ML-DD-r2SCANH with spin-orbit coupling predicts that NaMg4P3 in P4/mmm has an offset of the lowest direct gap above the band gap computed with DD-r²SCANH of 0.138 eV.

ML-DD-r2SCANH with spin-orbit coupling gives GaZnPS in No. 160 an offset of the lowest direct gap above the band gap computed with DD-r²SCANH of 0.018 eV.

ML-DD-r2SCANH with spin-orbit coupling gives SrC2 in No. 119 an offset of the lowest direct gap above the band gap computed with DD-r²SCANH of 0.492 eV.

ML-DD-r2SCANH with spin-orbit coupling predicts that Mo(TeO3)2 in Pa-3 has an offset of the lowest direct gap above the band gap computed with DD-r²SCANH of 0.033 eV.